These calculated values have been blurred a little, so none is exact.

We consider sulfur replacing germanium or silicon at the interface between the Ge layer and the Si0.25Ge0.75(001) substrate (1.59×10¹⁴ per cm²) (remark: the alloy is an ordered stand-in), for which the approximate HSE06 hybrid DFT energy to transfer the dopant from the Si0.25Ge0.75 interior to the interface is 0.0 eV.
Evaluating the barrier height for electrons going from the first layer to the second layer for the interface of Al0.8125Ga0.1875As0.875Sb0.125 with Cd0.3125Mg0.6875S0.9375Se0.0625 (substrate: Ge(110)) (remark: this method failed a lab check: barrier for electrons) with approximate HSE06 with spin–orbit coupling gives -0.18 eV.
Note on antimony occupying Ge or Si lattice sites at the interface of Si0.5Ge0.5 on (001)-oriented silicon (1.69×10¹⁴ per cm²) (remark: the alloy is an ordered stand-in): segregation energy from bulk Si with approximate r2SCAN meta-GGA is 0.03 eV.
For a system consisting of orthorhombic GeS(100)/hexagonal Mg3BN3(10-12), the approximate r2SCAN+rVV10 with HSE06 band edges barrier height for holes going from the film to the substrate is about 1.1 eV.
Here the Eb for (P_In-Si_In) (q = +1) formed from P_In (q = 0) + Si_In (q = +1) (energy cost of separating the pair) for a phosphorus-on-indium antisite next to silicon replacing indium in zinc-blende InP (#216) is given by approximate r2SCAN meta-GGA as 0.30 eV.
Note on a magnesium divacancy in rock-salt MgO (remark: the host may rearrange around v_Mg–v_Mg(+1); a lower state of v_Mg–v_Mg(+1) may be missing; v_Mg–v_Mg(0) can rearrange into a lower defect; the host may rearrange around v_Mg–v_Mg(0)): (0/+) CTL below the CBM with approximate HSE06 hybrid DFT is 5.80 eV.
Note that the approximate HSE06 hybrid DFT migration barrier in the (0 0 1) plane for vacancy-assisted diffusion of substitutional gallium on beryllium sites in wurtzite BeO (-1 charge state) is about 1.75 eV.
The approximate r2SCAN (VASP, on a learned potential's structure, coarse mesh) number for the segregation energy per defect of a Σ11(113) grain boundary in Rh with H in hole 1 is -0.5 eV.
The approximate HSE06 hybrid DFT number for the Eb for EF = Ev + Eg/2 (energy cost of separating the pair) of interstitial H next to interstitial H in zinc-blende AlAs (F-43m) is about 1.5 eV.
When phosphorus replacing germanium next to an oxygen monovacancy in α-quartz GeO2 (remark: P_Ge–v_O(+3) has rearranged away from the named sites; P_Ge–v_O(+3) may not be converged) is treated with approximate HSE06 hybrid DFT, the metastable (2+/3+) CTL below the CBM is about 2.25 eV.
Based on approximate HSE06 hybrid DFT, the Eb for neutral pair from neutral constituents (energy cost of separating the pair) for oxygen replacing nitrogen next to a nitrogen monovacancy in zinc-blende BN (remark: O_N–v_N can rearrange into a lower defect; v_N can rearrange into a lower defect) is estimated at about 3.28 eV.
Note on Ga on Si's site next to interstitial F in 4H-SiC (P63mc): metastable (-/0) CTL below the CBM with approximate HSE06 hybrid DFT is 1.01 eV.
The approximate HSE06 hybrid DFT Eb for neutral pair from neutral constituents (energy cost of separating the pair) for aluminum replacing yttrium next to hafnium replacing yttrium in cubic Y2O3 is -0.09 eV.
